Compound, Space group, Functional, Formation energy [eV/atom]
RhInSe₄, P2/m, ML-r²SCAN+D4, -0.45
Sr₆Re₂CN₇, Pmn2₁, ML-r²SCAN, -0.88
Cs₂ZnZrS₄, Fddd, ML-r²SCAN+D4, -1.54
Y5Au2Bi, I4mm, ML-r²SCAN, -0.75
Ce₃SnS₆, Cmc2₁, ML-r²SCAN, -1.89
Cr4AgP4, Pmmm, ML-r²SCAN, -0.37
KTi2As2, I4/mmm, ML-rev-vdW-DF2, -0.73
Gd₃IrO₆, R3̄, ML-r²SCAN, -2.93
Sc₄TeSe₅, Fdd2, ML-r²SCAN+rVV10, -1.85
Ba₂Nb₂O₅N, Cmcm, ML-r²SCAN, -2.81
Rb₂NpIO₇, C2, ML-r²SCAN, -1.83
CeRuC2, Amm2, ML-r²SCAN, -0.27